Estimated by a model fitted to DFT

We ran ML-predicted r2SCAN+rVV10 on tetragonal MoSi2(101) covered by tetragonal YB4(100) and found that its interfacial work of separation is 2.42 J m-2.

When cubic SrSe(100) covered by hexagonal Tb(0001) is calculated with ML-predicted r2SCAN+rVV10 (remark: this method failed a lab check: work of separation), the interfacial work of separation is 0.81 J m-2.

When the Tl(0001)/MnP-type NiSi(210) interface is calculated with ML-predicted r2SCAN+rVV10 (remark: this method has passed no lab check, and failed one on pairs that react), the interfacial work of separation is 1.5 J m-2.

We ran ML-predicted r2SCAN+rVV10 on trigonal MgCl2(0001) covered by hexagonal CaAgP(10-10) and found that its interfacial work of separation is 0.33 J m-2.

We ran ML-predicted r2SCAN+rVV10 on Fm-3m CdO(100) on Fm-3m GeTe(100) and found that its interfacial work of separation is 0.9 J m-2.

We ran ML-predicted r2SCAN+rVV10 on P42/mnm CrO2(110) on I-42d CuGaS2(101) (remark: this method failed a lab check: work of separation) and found that its interfacial work of separation is 0.87 J m-2.

We ran ML-predicted r2SCAN+rVV10 on P4/mmm FeNi(001) on P6/mmm AlB2(0001) and found that its interfacial work of separation is 4.39 J m-2.

We ran ML-predicted r2SCAN+rVV10 on the Ni(111)/TaN-terminated ε-Fe2N-type Ta2N(10−11) interface (remark: this method has passed no lab check, and failed one on pairs that react) and found that its interfacial work of separation is 3.39 J m-2.

When tetragonal IrO2(100) covered by orthorhombic CuSe2(010) is calculated with ML-predicted r2SCAN+rVV10, the interfacial work of separation is 1.16 J m-2.

We ran ML-predicted r2SCAN+rVV10 on hexagonal Hf2S(0001) covered by hexagonal WN(10-12) and found that its interfacial work of separation is 4.62 J m-2.

When tetragonal ZnF2(100) covered by cubic ZrO2(111) is calculated with ML-predicted r2SCAN+rVV10, the interfacial work of separation is 1.65 J m-2.

We ran ML-predicted r2SCAN+rVV10 on tetragonal NdSF(001) covered by cubic LiF(100) and found that its interfacial work of separation is 0.35 J m-2.

We ran ML-predicted r2SCAN+rVV10 on orthorhombic Y3Ge5(001) covered by cubic Au(100) and found that its interfacial work of separation is 2.5 J m-2.

We ran ML-predicted r2SCAN+rVV10 on the Be(0001)/orthorhombic perovskite-type NaTaO3(120) interface (remark: this method failed a lab check: a work of adhesion's change between two substrates) and found that its interfacial work of separation is 0.7 J m-2.

When Pm-3m MgAg(110) on P-3m1 Mg3Sb2(10-11) is calculated with ML-predicted r2SCAN+rVV10 (remark: this method failed a lab check: work of separation), the interfacial work of separation is 0.92 J m-2.

When Cmcm Fe3Al2Si4(001) on Pnnm CaBr2(100) is calculated with ML-predicted r2SCAN+rVV10 (remark: this method failed a lab check: work of separation), the interfacial work of separation is 0.54 J m-2.